Estimates for ideal, clean interfaces

* Ba2ZrS4(001) on top of MgTe2(100): ML-estimated r²SCAN+rVV10 work of separation 0.61 J/m²
* Fe(110) bonded to C(001) (diamond structure): ML-estimated r²SCAN+rVV10 (remark: this method failed its lab check) work of separation 3.7 J/m²
* I-42d AgAlSe2(110) on R-3m RbPrSe2(10-11): ML-estimated r²SCAN+rVV10 work of separation 0.49 J/m²
* Ce(111) bonded to Sc2O3(110) (bixbyite structure): ML-estimated r²SCAN+rVV10 (remark: this method failed a lab check: a work of adhesion's change between two substrates) work of separation 1.58 J/m²
* P6/mmm TaB2(10-11) on Pm-3m TmAu(111): ML-estimated r²SCAN+rVV10 work of separation 2.64 J/m²
* C2/m NbSb2(001) on Pm-3m TmMg(100): ML-estimated r²SCAN+rVV10 work of separation 3.09 J/m²
* P4/mbm Nb3B2(100) on P-3m1 ZrS2(0001): ML-estimated r²SCAN+rVV10 (remark: this method failed a lab check: work of separation) work of separation 1.91 J/m²
* Pd(100) on top of TlF(100): ML-estimated r²SCAN+rVV10 (remark: this method failed a lab check: work of separation) work of separation 1.29 J/m²
* CoAl(110) bonded to TaN(110) (rock salt structure): ML-estimated r²SCAN+rVV10 (remark: this method has passed no lab check, and failed one on pairs that react) work of separation 3.65 J/m²
* YRh2(110) on top of HgIn(01-12): ML-estimated r²SCAN+rVV10 work of separation 2.71 J/m²
* LaCuO2(01-12) on top of CuGaS2(101): ML-estimated r²SCAN+rVV10 work of separation 1.01 J/m²
* R-3m B6O(0001) on Ibam SiS2(100): ML-estimated r²SCAN+rVV10 work of separation 0.99 J/m²
* V3B4(112) on top of TaNi3(010): ML-estimated r²SCAN+rVV10 work of separation 4.69 J/m²
* rhombohedral GeTe(11-20) on top of CeO2(111): ML-estimated r²SCAN+rVV10 work of separation 0.73 J/m²
* P-4m2 Ga2AsP(100) [zincblende (110)] on P4mm BaTiO3(100): ML-estimated r²SCAN+rVV10 work of separation 0.71 J/m²
* Os(0001) on top of MgAu(110): ML-estimated r²SCAN+rVV10 work of separation 3.08 J/m²